Neural-network predictions for known or invented materials (not simulated directly)

We ran ML-r2SCAN on Hf in Co at 600 K and found that its free energy of grain boundary segregation is -0.77 eV.
When Pd2Mg3 [P4/mbm] is calculated with ML-r2SCAN, the plasma frequency ωp is 5.80 eV.
We ran ML-r2SCAN+rVV10 on amorphous Fe59La41 oxynitride with 8% N (remark: a learned potential made the glass) and found that its density is 5.81 g/cm^3.
We ran ML-r2SCAN+rVV10 on GaAgLa2S5 [Cmc2_1] and found that its average electron effective mass is 0.66 mₑ.
We ran ML-r2SCAN on the (0001) surface of FeIrP [P6322] and found that its electron work function is 4.71 eV.
We ran ML-RPBE on the (100) surface of RhNb2Ta [Ama2] and found that its E_ads(H) from RPBE is -0.79 eV.
When Al2Ge2O7(100) covered by FePt(001) is calculated with ML-r2SCAN+rVV10 with HSE06 band edges (remark: this method failed a lab check), the electron Schottky barrier is 1.87 eV.
When Al_{i} migration in ordered In0.75Al0.25As [P-43m] (ion charge: 3, path: the easiest) is calculated with ML-HSE06 on a learned potential's paths, the migration barrier is 1.31 eV.
When the KNbO3/LaInO3 heterojunction on a (001) LaScO3 substrate is calculated with an ML model of a dielectric-dependent hybrid with spin–orbit coupling (remark: this method failed a lab check), the conduction band offset ΔEc (positive if lower in KNbO3) is 2.03 eV.
When Cu2CeSrGe2 [P-3m1] is calculated with ML-r2SCAN, the estimated band gap is 0.00 eV.
We ran ML-r2SCAN on Ta4Pb3O13 [R3m] and found that its clamped-ion dielectric permittivity ε(∞) is 5.56.
When Pd4Cu3Co3Mn5 [C2/m] is calculated with ML-r2SCAN, the formation enthalpy is -0.18 eV per atom.